Task: estimate the ML-r2SCAN result for non-crystalline Ta29B29Se42 (remark: a learned potential made the glass).
Answer: ε_s 15.2